# Surrogate-model predictions for real and hypothetical materials (not calculations)

According to ML-r2SCAN, Ir<sub>3</sub>In/a-SiO<sub>2</sub> (remark: a learned potential made the glass; this method failed a lab check) has an effective work function of 4.30 eV.
According to ML-r2SCAN, Zr5Sc5Pd18Au12 in P3m1 has a rigidity modulus of 54 GPa.
According to ML-r2SCAN, the (101) surface plane of orthorhombic Fe2 Pb1 in Cmcm has a WF of 4.10 eV.
At the ML-r²SCAN+rVV10 level, Os(0001) on LaInO3(100) (orthorhombic perovskite structure) (remark: this method failed a lab check) shows an ideal work of separation of 2.08 J m⁻².
At the ML-r2SCAN level, the (101) surface plane of triclinic Cu1 Ni1 Te2 in P-1 shows a surface energy σ of 0.25 J m⁻².
According to ML-r2SCAN, the (100) surface plane of triclinic B2 Ca2 S3 Te1 in P1 has a surface energy σ of 0.39 J m⁻².
According to ML-r²SCAN+rVV10 with HSE06 band edges, P63mc BeO(0001)A on P-3m1 SnS2(0001) has a VBM of BeO relative to SnS<sub>2</sub> of -1.13 eV.
At the ML-r²SCAN+rVV10 with HSE06 band edges level, rhombohedral B<sub>6</sub>As (10-11) on a cubic PtP<sub>2</sub> (110) substrate shows a VBM of B<sub>6</sub>As relative to PtP<sub>2</sub> of -0.92 eV.
According to an ML model of a learned potential, melt-quenched amorphous Sr<sub>0.48</sub>Si<sub>0.29</sub>Al<sub>0.23</sub>O<sub>1.405</sub> has a dens. of 3.60 g/cm^3.
According to ML-r2SCAN, melt-quenched amorphous Si<sub>0.39</sub>Al<sub>0.34</sub>Ta<sub>0.22</sub>Sr<sub>0.05</sub>O<sub>1.89</sub> (remark: a learned potential made the glass) has a form. energy of -3.00 eV/atom.
At the ML-r2SCAN level, HfSn4O10 in P-1 shows a high-frequency dielectric constant ε<sub>∞</sub> of 4.17.
According to ML-r²SCAN+U, orthorhombic F6 In3 V1 in Pnnm (remark: without LO-TO splitting) has a highest-frequency Γ mode without LO–TO splitting of 519 1/cm.